Properties predicted by machine learning for possibly hypothetical materials:

InGaO3 (11-20) with a Ca2Ge (100) overlayer
functional: ML-r2SCAN+rVV10
remark: this method failed a lab check
interfacial work of separation: 2.4 J/m²

Pm-3m YPd3(100) on P42/mnm SnO2(100)
functional: ML-r2SCAN+rVV10
remark: this method failed a lab check
interfacial work of separation: 2.4 J/m²

AlGaAs2 (112) [zincblende (110)] with a cubic CdS (110) overlayer
functional: ML-r2SCAN+rVV10
remark: this method failed a lab check
interfacial work of separation: 1.4 J/m²

Pm-3m Ti3InN(100) on R-3c In5Cl9(01-12)
functional: ML-r2SCAN+rVV10
remark: this method failed a lab check
interfacial work of separation: 1.5 J/m²

P4/nmm Ba2OTe(001) on I-42m Zr3GeO8(001)
functional: ML-r2SCAN+rVV10
remark: this method failed a lab check
interfacial work of separation: 0.6 J/m²

P (010) with a BP (110) overlayer
functional: ML-r2SCAN+rVV10
remark: this method failed a lab check
interfacial work of separation: 0.5 J/m²

Fm-3m KCl(100) on Fm-3m Au(111), fit 4
functional: ML-r2SCAN+rVV10
remark: this method failed a lab check
interfacial work of separation: 0.5 J/m²

HoHg (110) with a Ti2N (110) overlayer
functional: ML-r2SCAN+rVV10
remark: this method failed a lab check
interfacial work of separation: 3.0 J/m²

LiZn (100) with a ThP (100) overlayer
functional: ML-r2SCAN+rVV10
remark: this method failed a lab check
interfacial work of separation: 1.4 J/m²

PtS (101) with a Lu2O3 (110) overlayer
functional: ML-r2SCAN+rVV10
remark: this method failed a lab check
interfacial work of separation: 1.2 J/m²

I-42m Cu2CdGeTe4(001) on C2/m Y2Si2O7(110)
functional: ML-r2SCAN+rVV10
remark: this method failed a lab check
interfacial work of separation: 0.5 J/m²

I4/mmm TiAl3(101) on Fm-3m La(100)
functional: ML-r2SCAN+rVV10
remark: this method failed a lab check
interfacial work of separation: 2.5 J/m²

VH2 (111) with a LaOCl (001) overlayer
functional: ML-r2SCAN+rVV10
remark: this method failed a lab check
interfacial work of separation: 0.5 J/m²

ZrRu (111) with a Zr3GeO8 (001) overlayer
functional: ML-r2SCAN+rVV10
remark: this method failed a lab check
interfacial work of separation: 2.8 J/m²

CaMg2As2 (0001) with a LaSF (001) overlayer
functional: ML-r2SCAN+rVV10
remark: this method failed a lab check
interfacial work of separation: 0.7 J/m²

Y5Ge3 (10-10) with an YPO4 (110) overlayer
functional: ML-r2SCAN+rVV10
remark: this method failed a lab check
interfacial work of separation: 1.5 J/m²

MgB7 (011) with a HfN (100) overlayer
functional: ML-r2SCAN+rVV10
remark: this method failed a lab check
interfacial work of separation: 2.7 J/m²

PbBr2 (100) with a Zn (0001) overlayer
functional: ML-r2SCAN+rVV10
remark: this method failed a lab check
interfacial work of separation: 0.3 J/m²

cubic CdS (100) with a SrTiO3 (100) overlayer, lattice match 2
functional: ML-r2SCAN+rVV10
remark: this method failed a lab check
interfacial work of separation: 1.0 J/m²

R-3m CuRhO2(01-12) on P-3m1 Sb2Te(0001)
functional: ML-r2SCAN+rVV10
remark: this method failed a lab check
interfacial work of separation: 0.9 J/m²

TiSi2 (010) (Fddd) with a ScAlN2 (110) [wurtzite (10-10)] overlayer, lattice match 2
functional: ML-r2SCAN+rVV10
remark: this method failed a lab check
interfacial work of separation: 2.1 J/m²

GaSb (110) with a CuAlS2 (110) overlayer, lattice match 2
functional: ML-r2SCAN+rVV10
remark: this method failed a lab check
interfacial work of separation: 0.4 J/m²

CoS2 (100) with a ZrGe (110) overlayer
functional: ML-r2SCAN+rVV10
remark: this method failed a lab check
interfacial work of separation: 1.8 J/m²

Sr3Ti2O7 (001) with a MoSi2 (110) overlayer
functional: ML-r2SCAN+rVV10
remark: this method failed a lab check
interfacial work of separation: 0.9 J/m²